Estimated by a model fitted to DFT

Compound; Space group; System; Method; Result
wurtzite OZn; P6_3mc; S_O-Cl_i complex; ML-HSE; binding energy of the complex (neutral pair from neutral constituents, isolated defects minus complex) 0.07 eV
o-HfO2; Pca2_1; Fe_Hf-V_O complex; ML-estimated HSE; binding energy of the complex ((Fe_Hf–V_O)¹⁺ from Fe_Hf¹⁻ + V_O²⁺, isolated defects minus complex) 0.92 eV
4H-SiC; P63mc; F on C's site next to interstitial Co; estimated HSE; binding energy of the complex (Fermi energy at the conduction band edge, isolated defects minus complex) 2.32 eV
c-Si; -; C_Si-Pd_Si complex; estimated HSE; binding energy of the complex ((C_Si–Pd_Si)¹⁻ from C_Si⁰ + Pd_Si¹⁻, isolated defects minus complex) 0.52 eV
C; Fd-3m; Ge_C-N_i complex; estimated HSE; binding energy of the complex ((Ge_C–N_i)¹⁺ from Ge_C⁰ + N_i¹⁺, isolated defects minus complex) 0.53 eV
diamond-cubic Ge; -; Fe_i-N_i complex; ML-predicted HSE; binding energy of the complex ((Fe_i–N_i)⁰ from Fe_i⁰ + N_i⁰, isolated defects minus complex) 1.15 eV
wurtzite GaN; P63mc; Na on Ga's site next to Ta on Ga's site; ML-estimated HSE; binding energy of the complex ((Na_Ga–Ta_Ga)¹⁺ from Na_Ga¹⁻ + Ta_Ga²⁺, isolated defects minus complex) 1.41 eV
alpha-Al2O3; R-3c; Fe on Al's site next to interstitial H; surrogate HSE; binding energy of the complex ((Fe_Al–H_i)¹⁺ from Fe_Al⁰ + H_i¹⁺, isolated defects minus complex) 0.2 eV